Approximate values: calculated results with some random noise added.

As for phosphorus replacing germanium or silicon at the interface of Si₀.₅Ge₀.₅ grown on (001)-oriented germanium (1.55×10¹⁴ per cm²) (remark: the alloy is an ordered stand-in), the energy for Ge-site substitution in the second Si₀.₅Ge₀.₅ atomic layer with respect to the main interfacial site with approximate HSE comes out at about -0.04 eV.
Within the approximate r²SCAN approximation, the energy change on moving from the main interface site to an interstitial site in the bulk of germanium for O in an interfacial interstitial site of the Ge-on-Si(111) heterostructure (1.95×10¹⁴ per cm²) takes the value about 1.4 eV.
The approximate HSE functional places the energy for Ga-site substitution in the second In₀.₂₅Ga₀.₇₅As atomic layer with respect to the main interfacial site for Sn in place of Ga or In at the interface of In0.25Ga0.75As on GaAs(001) (1.56×10¹⁴ per cm²) at -0.01 eV.
The entry for Cu as an interstitial at the interface of GaAs on Ge(001) (1.55×10¹⁴ per cm²) (remark: another sort of site lies lower) records the approximate HSE ΔE vs. main interface site (Ge site, atomic layer 1 of Ge) as -0.31 eV.
Going by approximate HSE, the substitutional impurity energy in the bulk of the germanium, referenced to the principal interfacial site for tellurium substituted for germanium or silicon at the interface of Ge grown on Si(110) (1.59×10¹⁴ per cm²) should be about -0.1 eV.
Using approximate HSE, we find that the energy difference, bulk interstitial in Si₀.₅Ge₀.₅ minus principal interface site for the F interstitial at the interface between Si₀.₅Ge₀.₅ and the Ge(001) substrate (1.55×10¹⁴ per cm²) (remark: the alloy is an ordered stand-in) is about 0.11 eV.
The approximate r²SCAN functional places the ΔE vs. main interface site (Si site, atomic layer 1 of Si) for Sb in place of Ge or Si at the interface of Si0.75Ge0.25 on Si(001) (1.69×10¹⁴ per cm²) (remark: the alloy is an ordered stand-in) at about 0.06 eV.
In the case of Cu as an interstitial at the interface of GaP on Si(001) (1.69×10¹⁴ per cm²), the ΔE vs. main interface site (Si site, atomic layer 1 of Si) from approximate HSE is 0.40 eV.
As for phosphorus replacing germanium or silicon at the interface of Si₀.₅Ge₀.₅ grown on (001)-oriented germanium (1.55×10¹⁴ per cm²) (remark: the alloy is an ordered stand-in), the energy for Ge-site substitution in the second Si₀.₅Ge₀.₅ atomic layer with respect to the main interfacial site with approximate r²SCAN comes out at about 0.1 eV.
With exchange and correlation described by approximate r²SCAN, the energy on the Ga site in the first atomic layer of GaN relative to the main interface site for Mn substituting for Ga or In at the In₀.₂₅Ga₀.₇₅N/GaN(0001) interface (2.85×10¹⁴ per cm²) (remark: a nearly equal site gives another shift) is about 0.1 eV.
For a system consisting of F as an interstitial at the interface of GaP on Si(001) (1.69×10¹⁴ per cm²), the approximate HSE energy change on moving from the main interface site to an interstitial site in the bulk of silicon is 0.33 eV.
This section concerns the Li interstitial at the interface between Si₀.₇₅Ge₀.₂₅ and the Si(001) substrate (1.69×10¹⁴ per cm²) (remark: the alloy is an ordered stand-in), whose energy difference, bulk interstitial in Si₀.₇₅Ge₀.₂₅ minus principal interface site in approximate r²SCAN is about -0.06 eV.
